Machine-learning estimates for materials that may not exist

crystal & symmetry & functional & lowest plasma frequency [eV] \\
\hline
In$_{5}$LaSr$_{4}$ & P4/mmm & ML-r2SCAN & 3.53 \\
CoSb$_{2}$ (cobalt diantimonide) & P2$_{1}$/c & ML-r²SCAN+rVV10 & 0.99 \\
BCu2Ge3Mg3 & #189 & ML-r2SCAN & 3.89 \\
Ag$_{2}$MnTe$_{3}$ & P2$_{1}$/m & ML-r²SCAN+rVV10 & 1.89 \\
AlAs$_{3}$Au$_{2}$Hf$_{5}$Pd$_{3}$ & P4/mbm & ML-r2SCAN & 1.72 \\
FeGa$_{2}$Sc$_{3}$ & P-3m1 & ML-r2SCAN & 3.13 \\
AuGa$_{6}$Mn$_{2}$ & P4$_{2}$/mnm & ML-r2SCAN & 2.63 \\
Al$_{7}$Co$_{2}$Fe$_{5}$ & Cmmm & ML-r2SCAN & 2.07 \\
Au$_{2}$In & I4/mmm & ML-r2SCAN & 7.53 \\
SrGa6Sn5 & Immm & ML-r2SCAN & 4.29 \\
Y4Mg2Ga4Rh11 & P63/mcm & ML-r2SCAN & 2.51 \\
Al$_{4}$La$_{5}$Ni & P4/mmm & ML-r2SCAN & 2.12 \\
N$_{5}$NaTh$_{4}$ & C2/m & ML-r2SCAN & 1.95 \\
AlRh$_{2}$Si & P2$_{1}$/c & ML-r2SCAN & 2.38 \\
Fe$_{4}$HgIn$_{3}$Ni$_{5}$ & C2 & ML-r2SCAN & 4.16 \\
Fe$_{2}$Ge$_{2}$LaMg & P-3m1 & ML-r2SCAN & 1.95 \\
BaYPd2B2 & P-3m1 & ML-r2SCAN & 1.93 \\
Ca$_{2}$MgMo$_{3}$P$_{4}$ & P-4m2 & ML-r2SCAN & 1.40 \\
Bi$_{2}$In$_{6}$Ta & Amm2 & ML-r²SCAN+rVV10 & 3.13 \\
VZn$_{2}$ & P6$_{3}$/mmc & ML-r2SCAN & 1.80 \\
CaCu$_{5}$Zr$_{4}$ & P4/mmm & ML-r2SCAN & 1.85 \\
Sc11Pd4Ga9 & Cmmm & ML-r2SCAN & 1.60 \\
Ga$_{8}$HfIn$_{6}$ & R-3 & ML-r2SCAN & 4.47 \\
CaCo$_{4}$GaSn$_{2}$ & R-3m & ML-r2SCAN & 1.57 \\
ScMgCu4Zn2 & P31m & ML-r2SCAN & 4.73 \\
IrMn & Cmcm & ML-r2SCAN & 2.96 \\
Ru$_{2}$Sb$_{2}$Sr & P2$_{1}$/m & ML-r2SCAN & 1.89 \\
Ba$_{2}$IrSnY & P4/mmm & ML-r²SCAN+rVV10 & 1.75 \\
AgPt$_{3}$Ti$_{8}$ & P4/mmm & ML-r2SCAN & 2.58 \\
BaMg2 & I4/mmm & ML-r2SCAN & 2.94 \\
LaY4Sc2 & P1 & ML-r2SCAN & 1.12 \\
CaSc2As3 & P4/mmm & ML-r²SCAN+rVV10 & 2.91 \\